Bi6Se5F8 (space group P1) was studied in ML-r2SCAN shifted to the HSE06 gap with spin–orbit coupling, where its n at 589 nm equals 3.59.
Within ML-r2SCAN+rVV10 shifted to the HSE06 gap, CdMnTe2 (space group P-3m1, trigonal) is found to have a n at 589 nm of 4.38.
BaMgF4 (barium magnesium tetrafluoride) (space group Cmc2_1, orthorhombic) was studied in ML-r2SCAN shifted to the HSE06 gap, where its n at 589 nm equals 1.49.
RaIrF6 (space group R-3m, rhombohedral) was studied in ML-r2SCAN shifted to the HSE06 gap, where its n at 589 nm equals 1.69.
La2FeGaO6 (space group P2_1/c, monoclinic) was studied in ML-r2SCAN+U shifted to the HSE06 gap, where its n at 589 nm equals 2.19.
GaVSbN6 (space group Pmm2) was studied in ML-r2SCAN+U shifted to the HSE06 gap, where its n at 589 nm equals 2.95.
Ba3InBi3 (space group P6_3/m, hexagonal) was studied in ML-r2SCAN+rVV10 shifted to the HSE06 gap, where its n at 589 nm equals 3.54.
NaZn2(SeO3)2(OH) (space group Pnma, orthorhombic) was studied in ML-r2SCAN shifted to the HSE06 gap, where its n at 589 nm equals 1.80.
Within ML-r2SCAN shifted to the HSE06 gap, KCdF3 (potassium cadmium trifluoride) (space group Pnma, orthorhombic) is found to have a n at 589 nm of 1.47.
Rb3KSe2 (space group P-4m2) was studied in ML-r2SCAN+rVV10 shifted to the HSE06 gap, where its n at 589 nm equals 1.90.
CrNpF6 (space group C2/m, monoclinic) was studied in ML-r2SCAN+U shifted to the HSE06 gap, where its n at 589 nm equals 1.65.
Cs2WF5 (space group P4/mmm, tetragonal) was studied in ML-r2SCAN+U shifted to the HSE06 gap, where its n at 589 nm equals 1.54.
Cs2AsP2 (space group Fmmm, orthorhombic) was studied in ML-r2SCAN+rVV10 shifted to the HSE06 gap, where its n at 589 nm equals 2.65.
La2CuNiO5 (space group P2/c, monoclinic) was studied in ML-r2SCAN+U shifted to the HSE06 gap, where its n at 589 nm equals 2.36.
Within ML-r2SCAN+U shifted to the HSE06 gap, Tm2CuO4 (space group Cmce, orthorhombic) is found to have a n at 589 nm of 2.21.
Within ML-r2SCAN shifted to the HSE06 gap, LiZrNSe (space group R-3m) is found to have a n at 589 nm of 3.05.